Estimated by a model fitted to DFT

surrogate r²SCAN+rVV10 predicts that an orthorhombic InI(010)/cubic ZrO2(110) stack has an interface separation energy of 0.67 J m-2. surrogate r²SCAN+rVV10 predicts that a cubic Nb3Ge(100)/rhombohedral BaGeF6(10-10) stack (remark: this method failed a lab check: work of separation) has an interface separation energy of 1 J m-2. surrogate r²SCAN+rVV10 gives a cubic LaNi2(111)/trigonal CaCd2Sb2(01-11) stack (remark: this method failed a lab check: work of separation) an interface separation energy of 1.78 J m-2. surrogate r²SCAN+rVV10 predicts that a hexagonal Cd(0001)/NaCl-type KI(110) stack (remark: this method failed a lab check: work of separation) has an interface separation energy of 0.28 J m-2. surrogate r²SCAN+rVV10 gives a hexagonal PdTe(10-10)/cubic CaS(100) stack (remark: this method failed a lab check: work of separation) an interface separation energy of 0.36 J m-2. surrogate r²SCAN+rVV10 gives a tetragonal Bi2O2Se(101)/cubic K2O(111) stack an interface separation energy of 0.89 J m-2. surrogate r²SCAN+rVV10 predicts that Fm-3m Pt(111) on Pnma Ru2Si(010) has an interface separation energy of 4.54 J m-2. surrogate r²SCAN+rVV10 gives a cubic LaPb3(100)/rhombohedral Sr2NI(0001) stack (remark: this method failed a lab check: work of separation) an interface separation energy of 0.38 J m-2.